Machine-learning estimates, not calculations

At the ML-predicted r²SCAN+rVV10 level, Cmcm TiSi₂ (001) on top of P4/mbm V₃B₂ (201) shows a work of interfacial separation of 3.9 J/m^2.
According to ML-predicted r²SCAN+rVV10, P213 CoSi(110) on Cmce CoGe2(110) has a work of interfacial separation of 3.1 J/m^2.
According to ML-predicted r²SCAN+rVV10, P4/mmm NbRu (111) on top of I4/mmm Y₂BiO₂ (103) has a work of interfacial separation of 2.4 J/m^2.
According to ML-predicted r²SCAN+rVV10, Fd-3m NdPt2(110) on R-3m Sb(0001) has a work of interfacial separation of 1.6 J/m^2.
According to ML-predicted r²SCAN+rVV10, Cmcm BaPd (010) on top of Pnma CaSc₂O₄ (001) (remark: this method failed a lab check: work of separation) has a work of interfacial separation of 1 J/m^2.
According to ML-predicted r²SCAN+rVV10, Fm-3m Ir (111) on top of P6₃/mcm Zr₅Ge₃ (0001) has a work of interfacial separation of 4.2 J/m^2.
At the ML-predicted r²SCAN+rVV10 level, Pnma Pd3B(001) on I-42d CuGaS2(110) (remark: this method failed a lab check: work of separation) shows a work of interfacial separation of 1.5 J/m^2.
According to ML-predicted r²SCAN+rVV10, P6₃/mmc C (0001) on top of Fm-3m SrCl₂ (111) (remark: this method failed a lab check: work of separation) has a work of interfacial separation of 0.1 J/m^2.
According to ML-predicted r²SCAN+rVV10, P4₂/m PdS (001) on top of Pa-3 RuTe₂ (100) has a work of interfacial separation of 1 J/m^2.
At the ML-predicted r²SCAN+rVV10 level, Fm-3m Rh(100) on Im-3m W(100) shows a work of interfacial separation of 6 J/m^2.
At the ML-predicted r²SCAN+rVV10 level, Fm-3m VN (100) on top of Pnma AlO₂H (100) (remark: this method failed a lab check: work of separation) shows a work of interfacial separation of 0.7 J/m^2.
At the ML-predicted r²SCAN+rVV10 level, P4₂/mnm V₈N (100) on top of Pm-3m TiTc (110) shows a work of interfacial separation of 6.1 J/m^2.
At the ML-predicted r²SCAN+rVV10 level, Pm-3m VTc (111) on top of P6₃/mmc WSe₂ (0001) (remark: this method failed a lab check: work of separation) shows a work of interfacial separation of 1.2 J/m^2.
According to ML-predicted r²SCAN+rVV10, P6₃/mmc Ti₃SiC₂ (0001) on top of P-31m SrSb₂O₆ (11-20) (remark: this method failed a lab check: work of separation) has a work of interfacial separation of 5.1 J/m^2.
At the ML-predicted r²SCAN+rVV10 level, P63/mmc Nb2AlC(0001) on Pm-3m YPt3(111) shows a work of interfacial separation of 4.5 J/m^2.
At the ML-predicted r²SCAN+rVV10 level, the interface between Ti (0001) and MoC (10−10) (tungsten carbide type) (remark: this method has passed no lab check, and failed one on pairs that react) shows a work of separation (WoS) of 6.4 J/m^2.